| formula | symmetry | case | theory | remark | result |
|---|---|---|---|---|---|
| interface of In0.0625Al0.625Ga0.3125As with Zn0.3125Cd0.625Mg0.0625S, (110) orientation, at the in-plane lattice constant of GaAs | - | - | ML-HSE06 + spin-orbit coupling | this method failed a lab check | hole barrier from the first layer into the second 1.33 eV |
| BaNbO3 (110) [Pm-3m] contact to BaGeF6 (01-12) [R-3m] | - | - | ML-r2SCAN+rVV10 with HSE06 band edges | this method failed a lab check | electron barrier 1.01 eV |
| Tm3UCl4O5F | P-1 | - | ML-r2SCAN | - | formation energy -3.39 eV/atom |
| Cd3BeSe4 | P42/nnm | - | ML-r2SCAN | - | mean lattice thermal conductivity with one isotope of each element at 300 K by the Boltzmann equation in r2SCAN 4.6 W/(m K) |
| Zn5Se4S | Imm2 | - | ML-HSEsol | - | formation energy -0.88 eV/atom |
| Mn3Sn | Cmcm | - | ML-r2SCAN | - | bulk modulus 71 GPa |
| SrW2O6(20-1) | C2/m | from the bulk band edges | ML-HSE06 | - | ionization potential 5.42 eV |
| a-Al–La–Si–Ti–O (16 at.% Al, 12.6 at.% La, 7.6 at.% Si, 1.9 at.% Ti and 61.9 at.% O) | - | - | an ML model of a learned potential | - | density 4.12 g/cm³ |
| interface of ZnTe with Zn0.4375Cd0.5Mg0.0625Se, (001) orientation, at the in-plane lattice constant of InP | - | - | ML-HSE06 + spin-orbit coupling | this method failed a lab check | hole barrier from the first layer into the second 1.05 eV |
| Y2Ti2O5S2 | I4/mmm | - | ML-r2SCAN | - | hole mass 0.82 m_e |
| iridium | Fm-3m | dilute Ba impurity | ML-r2SCAN | - | heat of solution from its element 5.51 eV |
| Sc2NbZn6 | P6/mmm | (0001) surface | ML-r2SCAN | - | surface energy 1.57 J/m2 |
| TaCuAu2 | P4/mmm | - | ML-r2SCAN | - | formation energy -0.03 eV/atom |
| amorphous Si37Ta36Y27 oxide | - | - | ML-r2SCAN with HSE06's shift | a learned potential made the glass; this method failed a lab check | predicted Tauc gap 5.18 eV |
| amorphous Hf47Si29Al24 oxynitride with 14% N | - | - | ML-r2SCAN+rVV10 | a learned potential made the glass | Young's modulus 134 GPa |
| W (110)–ML PbI2 interface | - | - | ML-r2SCAN+rVV10 with HSE06 band edges | this method failed a lab check | electron barrier 1.06 eV |
| Ti3O | P6322 | - | ML-r2SCAN | - | resistivity at 300 K 89 μΩ cm |
| amorphous Ge18Sb12As4S38Te28 | - | - | an ML model of a learned potential | - | density 4.20 g/cm³ |
| interface of CdSe with InAs1−xPx (x = 0.5625), (001) orientation, at the in-plane lattice constant of CdS0.5Te0.5 | - | - | ML-HSE06 + spin-orbit coupling | this method failed a lab check | electron barrier from the first layer into the second -0.08 eV |
| CoSb/HfO2 | - | - | ML-r2SCAN | a learned potential made the glass | unrelaxed work of separation 0.18 J/m² |
| WZrS4 | P-6m2 | interstitial sulfur diffusion, path: the easiest | ML-HSE06 on a learned potential's paths | - | migration barrier 0.44 eV |
| Ru3Hf on amorphous ZrO2 with 4.5 O/nm² between them | - | - | ML-r2SCAN | a learned potential made the glass | unrelaxed work of separation 3.70 J/m² |
| kiddcreekite Cu6SnWS8 | - | neutral tin vacancy (VSn), at the Sn-rich extreme | ML-r2SCAN | - | formation energy 3.52 eV |
| Mg5ZnO6 | C2/m | N on O's site | ML-HSE06 | further charges may be stable | transition level above valence band (0/-1) 1.96 eV |